compound; space group; case; theory; surface energy [J/m2]
orthorhombic V₄Mn₃Fe; Pmmm, #47; (112) slab; ML-r2SCAN; 2.33